In place of calculations or measurements, all entries below give a machine-learned model's estimate of what the named method would yield. Some random noise has been added.

The defect-pair binding energy (all species neutral, positive for attraction) obtained with ML-estimated HSE06 for Sb substituting for O adjacent to substitutional Cr on the Si site in α-quartz SiO2 is about 2.3 eV.
The interfacial work of separation (both surfaces relaxed, impurity retained by the one that binds it more strongly) for Pt(111) on rock salt-type VN(001) with 4.3 atoms/nm² of O trapped beneath the film (remark: this method has passed no lab check, and failed one on pairs that react), according to ML-estimated r2SCAN+rVV10, is 0.67 J/m².
With ML-estimated r2SCAN+rVV10, the relaxed interfacial work of separation for CuZn(110) on ZrN(001) (rock salt structure) with B at a dose of 4.2e14 cm^-2 where the two meet (remark: this method has passed no lab check, and failed one on pairs that react) is about 3.32 J/m².
In the ML-estimated r2SCAN+rVV10 description of the interface between Li(110) and rock salt-type HfC(110) containing 12.1 atoms/nm² of O (remark: this method has passed no lab check, and failed one on pairs that react), the work of separation (relaxed, with the impurity staying on whichever surface gives the lower energy) is 1.91 J/m².
With ML-estimated r2SCAN, the interface segregation energy (lowest-energy interface site minus semiconductor bulk site) for a substitutional Sb atom at the boundary between SiGe(001) and a film of amorphous ScTaO4 (remark: an idealized interface; a learned potential made the glass) is -1.1 eV.
What does ML-estimated r2SCAN give for the interface segregation energy (referenced to the dopant inside the semiconductor, negative if the best interface site attracts it) of interstitial Cl at the PdIn (CsCl type)/Ge(001) interface (remark: an idealized interface)? -2.6 eV.
ML-estimated r2SCAN relaxed interfacial work of separation for the interface between K(110) and Ta-ended TaN(0001) (tungsten carbide structure) containing Cl impurities at 8.4e14 cm⁻² (remark: not checked against measurements): 0.4 J/m².
We consider H at an interstitial site at the buried interface of Ta5Si3-covered SiGe(001) (remark: an idealized interface), for which the ML-estimated r2SCAN dopant segregation energy is -1.5 eV.
For the film-substrate work of separation (including relaxation, with the impurity remaining on the surface where it is more stable) for the W(110)/TaN(10-10) (tungsten carbide structure) stack with 3.6 atoms of H per square nanometre between the layers (remark: this method has passed no lab check, and failed one on pairs that react), the ML-estimated r2SCAN+rVV10 value is 2.8 J/m².
For reference, the ML-estimated HSE06 binding energy (drop in energy from two distant neutral defects to one neutral pair) for Si substituting for O immediately neighbouring substitutional W on the Hf site in polar orthorhombic HfO2 is 0.4 eV.
ML-estimated HSE06 puts the interstitial-to-cluster binding energy for silicon containing one Pt atom in an interstitial position attached to a vacancy whose nearest neighbours include two Sn (remark: all defects neutral) at about 3.80 eV.
The pair binding energy (neutral charge states, negative if unbound) obtained with ML-estimated HSE06 for the Li_i defect with the Sr-on-Ge substitution as its nearest neighbour in Ge (Fd-3m) is 1.8 eV.
Within the ML-estimated HSE06 approximation, the neutral-state binding energy for the 1NN complex of interstitial Hf with Ta at an interstitial site in Si (Fd-3m) takes the value about 1.5 eV.
For the film-substrate work of separation (including relaxation, with the impurity remaining on the surface where it is more stable) for the Pt(111)/baddeleyite-type ZrO2(001) interface after the addition of a sheet density of 1.1e15 Mg atoms per cm² (remark: not checked against measurements), the ML-estimated r2SCAN value is 1.6 J/m².
